Machine-learning estimates, not calculations

P-62m TaN(10-10) on P6/mmm MgB2(10-11) was studied in estimated r²SCAN+rVV10, where its work of separation W_sep equals 3.1 J m-2.
Within estimated r²SCAN+rVV10, the Mo₃Ge (100)/MgCu₂ (100) interface is found to have a work of separation W_sep of 3.7 J m-2.
Within estimated r²SCAN+rVV10, the SrNbO₃ (010)/LaMg (110) interface is found to have a work of separation W_sep of 1.7 J m-2.
Within estimated r²SCAN+rVV10, the MoSi₂ (001)/Nb₄N₅ (001) interface is found to have a work of separation W_sep of 3.3 J m-2.
I4/mmm MoSi2(001) on F-43m ZnSe(110) was studied in estimated r²SCAN+rVV10 (remark: this method failed a lab check: work of separation), where its work of separation W_sep equals 0.9 J m-2.
the SrAg₅ (0001)/Mg (0001) interface was studied in estimated r²SCAN+rVV10, where its work of separation W_sep equals 1.7 J m-2.
Within estimated r²SCAN+rVV10, P63/mmc AuSn(10-10) on Pca21 Bi2MoO6(110) (remark: this method failed a lab check: work of separation) is found to have a work of separation W_sep of 0.7 J m-2.
Within estimated r²SCAN+rVV10, the Cu (100)/YNi₂ (111) interface is found to have a work of separation W_sep of 3 J m-2.
the LaNbO₄ (22-1)/CdBr₂ (0001) [4H polytype] interface was studied in estimated r²SCAN+rVV10, where its work of separation W_sep equals 0.4 J m-2.
P6/mmm TaB2(10-11) on I4/mmm TiH2(101) was studied in estimated r²SCAN+rVV10, where its work of separation W_sep equals 2.6 J m-2.
the SrRuO₃ (100)/CoGe₂ (201) interface was studied in estimated r²SCAN+rVV10, where its work of separation W_sep equals 1.9 J m-2.
Within estimated r²SCAN+rVV10, the Ga (001)/TiO₂ (112) [I4₁/amd] interface (remark: this method failed a lab check: work of separation) is found to have a work of separation W_sep of 0.5 J m-2.
the Ta₂Se₃ (10-1)/Os (0001) interface was studied in estimated r²SCAN+rVV10, where its work of separation W_sep equals 1.6 J m-2.
the MgTa₂O₆ (100)/InSb (100) interface was studied in estimated r²SCAN+rVV10, where its work of separation W_sep equals 0.5 J m-2.
P4/mmm MnGa(001) on Fm-3m MgSe(100) was studied in estimated r²SCAN+rVV10 (remark: this method failed a lab check: work of separation), where its work of separation W_sep equals 1.4 J m-2.
Within estimated r²SCAN+rVV10, the LaCd (110)/MgGeP₂ (001) interface (remark: this method failed a lab check: work of separation) is found to have a work of separation W_sep of 2.1 J m-2.
Within estimated r²SCAN+rVV10, the MoSi₂ (001)/AlInP₂ (100) [zincblende (110)] interface (remark: this method failed a lab check: work of separation) is found to have a work of separation W_sep of 1.7 J m-2.
the Mo₅Ge₃ (101)/Pt (111) interface was studied in estimated r²SCAN+rVV10, where its work of separation W_sep equals 4.3 J m-2.
the Ba₂TiO₄ (010)/Zn₂SnO₄ (101) [spinel (111)] interface was studied in estimated r²SCAN+rVV10, where its work of separation W_sep equals 1.7 J m-2.
P-3m1 NiTe2(0001) on Cmmm Ta5B6(010) was studied in estimated r²SCAN+rVV10, where its work of separation W_sep equals 1.6 J m-2.
the LaPd₃ (111)/Ba₅Nb₄O₁₅ (0001) interface was studied in estimated r²SCAN+rVV10 (remark: this method failed a lab check: work of separation), where its work of separation W_sep equals 1.6 J m-2.
the hexagonal La (0001)/SrCaSi (101) interface was studied in estimated r²SCAN+rVV10 (remark: this method failed a lab check: work of separation), where its work of separation W_sep equals 1.4 J m-2.
Fm-3m Ag(110) on Fm-3m CaO(100) was studied in estimated r²SCAN+rVV10 (remark: this method failed a lab check: work of separation), where its work of separation W_sep equals 0.7 J m-2.
the MgAg (111)/Ru (10-11) interface was studied in estimated r²SCAN+rVV10, where its work of separation W_sep equals 3.1 J m-2.